Calculated results with some random noise added

A P–O defect pair (P(Ge)–O(i)) in zinc blende SiGe (ordered alloy phase) was studied in approximate DFT-HSE06, where its (1-/1+) transition level above the valence band equals 0.72 eV.
Within approximate DFT-HSE06, a Si–Ta defect pair (Si(Hf)–Ta(Hf)) in ferroelectric orthorhombic hafnium dioxide (remark: some electrons of Si_Hf–Ta_Hf(-4) may be the host's own; the host may rearrange around Si_Hf–Ta_Hf(-4)) is found to have a (4-/2-) transition level above the valence band of 5.74 eV.
Within approximate DFT-HSE06, Ti on Si's site next to a vacancy of Si in 4H-SiC (P63mc) (remark: Ti_Si–v_Si can rearrange into a lower defect; v_Si can rearrange into a lower defect) is found to have a binding energy of the complex (energy cost of separating the pair) for (Ti(Si)–V(Si))³⁻ formed from Ti(Si)⁰ + V(Si)³⁻ of 0.7 eV.
A S–Si defect pair (S(As)–Si(Ga)) in zinc blende gallium(III) arsenide (F-43m, #216) was studied in approximate DFT-HSE06, where its binding energy of the complex (energy cost of separating the pair) for neutral defects equals 0.11 eV.
Within approximate DFT-r2SCAN, As-vacancy-assisted migration of As-site Sb in ordered zinc blende InGaAs2 (q=+1) is found to have a barrier to long-range migration in three dimensions of 3.1 eV.
Within approximate DFT-HSE06, a F–Zn defect pair (F(O)–Zn(Al)) in alpha-aluminium oxide is found to have a binding energy of the complex (energy cost of separating the pair) for (F(O)–Zn(Al))²⁻ formed from F(O)¹⁻ + Zn(Al)¹⁻ of 1.04 eV.
Within approximate DFT-HSE06, a Ge–Ti defect pair (Ge(Zr)–Ti(Zr)) in baddeleyite (zirconium oxide) is found to have a binding energy of the complex (energy cost of separating the pair) for (Ge(Zr)–Ti(Zr))⁰ formed from Ge(Zr)⁰ + Ti(Zr)⁰ of 0.26 eV.
An Al–La defect pair (Al(Zr)–La(Zr)) in hafnium zirconate (Pc, #7) (ordered alloy phase) was studied in approximate DFT-HSE06 (remark: the host may rearrange around Al_Zr–La_Zr(0)), where its binding energy of the complex (energy cost of separating the pair) for neutral defects equals 1.28 eV.
A C–vacancy defect pair (C(N)–V(Al)) in wurtzite aluminium nitride (P6_3mc, #186) was studied in approximate DFT-HSE06 (remark: C_N–v_Al(+2) can rearrange into a lower defect; C_N–v_Al(+2) may not be converged; C_N–v_Al can rearrange into a lower defect; v_Al can rearrange into a lower defect), where its binding energy of the complex (energy cost of separating the pair) for (C(N)–V(Al))²⁺ formed from C(N)¹⁺ + V(Al)¹⁺ equals 5.64 eV.
Within approximate DFT-HSE06, a C–Ti defect pair (C(O)–Ti(Ga)) in β-gallia (C2/m, #12) is found to have a binding energy of the complex (energy cost of separating the pair) for n-type limit, E_F = E_c of 1.24 eV.
A Zr–vacancy defect pair (Zr(Sc)–V(O)) in cubic scandium(III) oxide was studied in approximate DFT-HSE06, where its binding energy of the complex (energy cost of separating the pair) for (Zr(Sc)–V(O))²⁻ formed from Zr(Sc)¹⁻ + V(O)¹⁻ equals -0.25 eV.
S interstitial migration in ordered crystalline indium gallium zinc oxide (q=0) was studied in approximate DFT-HSE06, where its migration energy along [0 1 0] equals 0.85 eV.
F interstitial migration in rutile germanium oxide (q=-1) was studied in approximate DFT-r2SCAN, where its migration energy along [0 0 1] equals 0.31 eV.
A P–vacancy defect pair (P(Si)–V(O)) in α-quartz silicon dioxide was studied in approximate DFT-HSE06 (remark: P_Si–v_O(-3) is lower with its parts further apart; P_Si–v_O(-3) may not be converged; at or just beyond a band edge in HSE06), where its (3-/1-) transition level above the valence band equals 7.9 eV.
Within approximate DFT-HSE06, a F–vacancy defect pair (F(O)–V(La)) in rhombohedral lanthanum aluminum oxide is found to have a (1-/0) acceptor level below the conduction band of 4.6 eV.
Ge on In's site next to Ti on In's site in bixbyite In2O3 (Ia-3) was studied in approximate DFT-HSE06, where its binding energy of the complex (energy cost of separating the pair) for (Ge(In)–Ti(In))²⁺ formed from Ge(In)¹⁺ + Ti(In)¹⁺ equals -0.64 eV.
A Sr–vacancy defect pair (Sr(La)–V(O)) in hexagonal lanthanum(III) oxide was studied in approximate DFT-HSE06, where its (1-/0) acceptor level above the valence band equals 4.44 eV.
Within approximate DFT-r2SCAN, Co interstitial migration in wurtzite zinc(II) oxide (q=+2, unpaired electrons: 3) is found to have a migration barrier in the (0 0 1) plane of 0.71 eV.
Within approximate DFT-HSE06, an As–Li defect pair (As(N)–Li(Ga)) in wurtzite gallium(III) nitride (P6_3mc, #186) (remark: As_N–Li_Ga(+4) can rearrange into a lower defect; As_N–Li_Ga(+4) may not be converged; As_N–Li_Ga(+2) can rearrange into a lower defect; As_N–Li_Ga(+2) has rearranged away from the named sites; As_N–Li_Ga can rearrange into a lower defect; a lower state of As_N–Li_Ga(+4) may be missing) is found to have a (2+/4+) transition level above the valence band of -0.22 eV.
Within approximate DFT-HSE06, a P–Ti defect pair (P(Si)–Ti(Hf)) in hafnium orthosilicate (I4_1/amd, #141) is found to have a (2-/1-) double acceptor level above the valence band of 5.95 eV.
A Si–vacancy defect pair (Si(B)–V(B)) in boron nitride (F-43m, #216) was studied in approximate DFT-HSE06, where its binding energy of the complex (energy cost of separating the pair) for (Si(B)–V(B))¹⁻ formed from Si(B)¹⁺ + V(B)²⁻ equals 1.93 eV.
Within approximate DFT-r2SCAN, Cu interstitial migration in bulk 2H-tungsten(IV) selenide (q=+1) is found to have a migration barrier in the (0 0 1) plane of 0.64 eV.
Within approximate DFT-r2SCAN, Pd interstitial migration in tetragonal stannous oxide (q=0) is found to have a migration barrier in the (0 0 1) plane of 0.12 eV.
Within approximate DFT-HSE06, a N–Y defect pair (N(O)–Y(Zr)) in zircon-type ZrSiO4 (remark: N_O–Y_Zr(+4) may not be converged; the host may rearrange around N_O–Y_Zr(+1); the host may rearrange around N_O–Y_Zr(+4)) is found to have a (1+/4+) transition level above the valence band of 1.61 eV.